Mg3WN4 [#31], sulfur-on-nitrogen substitution / ML-HSE (remark: further charges may be stable) / trap level Et − Ev (0/1+): 3.58 eV
SiO2 [Cc], N on O's site / ML-r2SCAN with HSE06 band edges (remark: further charges may be stable) / trap level Et − Ev (0/1+): 1.24 eV
WO(As2O7) [#12], carbon-on-oxygen substitution / ML-HSE (remark: further charges may be stable) / trap level Et − Ev (0/1+): 2.93 eV
GaN [#216], vacant nitrogen site / ML-HSE (remark: further charges may be stable) / trap level Et − Ev (0/1+): 2.89 eV
Th4NpS10 [I4/m], La on Np's site / ML-DD-RSH-CAM (remark: further charges may be stable) / trap level Et − Ev (0/1+): 0.43 eV
MgHgCd2Se4 [#121], chlorine-on-selenium substitution / ML-HSE (remark: further charges may be stable) / trap level Et − Ev (0/1+): 1.60 eV
Bi7ScGe6O24 [#146], germanium-on-scandium antisite defect / ML-DD-RSH-CAM (remark: further charges may be stable) / trap level Et − Ev (0/1+): 4.30 eV
SrCa2O3 [#164], nickel-on-calcium substitution / ML-r2SCAN with HSE06 band edges (remark: further charges may be stable) / trap level Et − Ev (0/1+): 0.93 eV
Sr2Y2(B2O5)(BO3)2 [#15], zirconium-on-yttrium substitution / ML-r2SCAN with HSE06 band edges (remark: further charges may be stable) / trap level Et − Ev (0/1+): 4.95 eV
ZnGa2GeN4 [#121], gadolinium-on-zinc substitution / ML-r2SCAN with HSE06 band edges (remark: further charges may be stable; 4f levels left out) / trap level Et − Ev (0/1+): 3.05 eV
Zn2CO4 [#74], carbon-on-zinc antisite defect / ML-r2SCAN with HSE06 band edges (remark: further charges may be stable) / trap level Et − Ev (0/1+): 2.82 eV
Ba2GeO4 [#14], phosphorus-on-germanium substitution / ML-r2SCAN with HSE06 band edges (remark: further charges may be stable) / trap level Et − Ev (0/1+): 4.87 eV